A fitted model's guesses for known or invented materials (not simulated directly).

Calculations on Na6O(SO4)2 (space group Fm-3m) with ML-HSEsol yield an electronic contribution to the dielectric constant of 2.15.
Calculations on Pb2TiTeO6 (space group R3m) with ML-HSE06 yield an electronic contribution to the dielectric constant of 5.62.
With ML-r²SCAN, we obtain for Sr2Si3O8 (space group C2/m) an electronic contribution to the dielectric constant of 2.99.
With ML-r²SCAN and r²SCAN+rVV10, we obtain for Ac2MgHfSe6 (space group P2_1/c) an electronic contribution to the dielectric constant of 7.57.
Calculations on SnSiO3 (space group R-3) with ML-r²SCAN yield an electronic contribution to the dielectric constant of 3.98.
With ML-r²SCAN, we obtain for Ca2AlO3F4 (space group Cc) an electronic contribution to the dielectric constant of 2.42.
Calculations on Ge8Te9Se3O4 (space group P2/c) with ML-r²SCAN and r²SCAN+rVV10 yield an electronic contribution to the dielectric constant of 8.6.
With ML-r²SCAN, we obtain for Zn8Se7S (space group F-43m) an ion-clamped dielectric constant (r²SCAN) of 6.26.
With ML-HSE06, we obtain for KZnGaF6 (space group P-31c) an electronic contribution to the dielectric constant of 1.92.
Calculations on ZnAl3GeN5 (space group P2221) with ML-r²SCAN yield an electronic contribution to the dielectric constant of 4.70.
With ML-HSE06, we obtain for IrF4 (space group P212121) an electronic contribution to the dielectric constant of 3.40.
With ML-HSE06, we obtain for Ca3GaRu3O16 (space group Cc) an electronic contribution to the dielectric constant of 4.64.
With ML-HSE06, we obtain for Y2SeS2 (space group P6_3/mmc) an electronic contribution to the dielectric constant of 5.63.
Calculations on C12H13ClN2O (space group Pmn2_1) with ML-r²SCAN0 yield an electronic contribution to the dielectric constant of 2.74.
With ML-r²SCAN, we obtain for Ba6Sc3Al5Te4O26 (space group P1) an electronic contribution to the dielectric constant of 3.72.
With ML-r²SCANh, we obtain for Ca2AcZn4Ga3N8 (space group C2/c) an electronic contribution to the dielectric constant of 6.12.
Calculations on LaFeO3 (space group R3c) with ML-HSE06, on the structure from r²SCAN+U yield an electronic contribution to the dielectric constant of 5.27.
With ML-r²SCAN, we obtain for Ac2MgO4 (space group Pbcm) an electronic contribution to the dielectric constant of 4.12.
With ML-HSE06, we obtain for SrAs2F12 (space group P-1) an electronic contribution to the dielectric constant of 2.03.
With ML-HSE06, we obtain for Rb3As4OCl6F7 (space group P1) an electronic contribution to the dielectric constant of 2.42.
Calculations on KNaMgO2 (space group C2/c) with ML-HSE06 yield an electronic contribution to the dielectric constant of 2.63.
Calculations on Na2C3S2 (space group C2/c) with ML-r²SCAN yield an electronic contribution to the dielectric constant of 3.28.
Calculations on Ba2OBr2 (space group Ibam) with ML-r²SCAN and r²SCAN+rVV10 yield an electronic contribution to the dielectric constant of 3.31.
With ML-r²SCAN and r²SCAN+rVV10, we obtain for Mg5Be4Cd3S12 (space group P2_12_12_1) an electronic contribution to the dielectric constant of 4.57.
Calculations on Sr3MgTa2O9 (space group P-3m1) with ML-HSE06 yield an electronic contribution to the dielectric constant of 3.86.
With ML-HSE06, we obtain for CaAgScF6 (space group P-31c) an electronic contribution to the dielectric constant of 2.16.
With ML-HSE06, on the structure from r²SCAN, we obtain for SrZnCl2F2 (space group Cmc2_1) an electronic contribution to the relative permittivity at the HSE06 level of 2.65.
Calculations on Na2CaSb2 (space group C222) with ML-HSE06 yield an electronic contribution to the dielectric constant of 10.4.
With ML-r²SCAN, we obtain for Ca2BiTaO6 (space group C2/m) an electronic contribution to the dielectric constant of 4.95.
With ML-r²SCAN, we obtain for SnGe3N8 (space group I4_1/acd) an ion-clamped dielectric constant (r²SCAN) of 5.86.
Calculations on HgSnF6 (space group R-3) with ML-r²SCAN yield an electronic contribution to the dielectric constant of 2.49.
Calculations on C7H6N2S3 (space group P21/c) with ML-r²SCAN yield an electronic contribution to the dielectric constant of 3.66.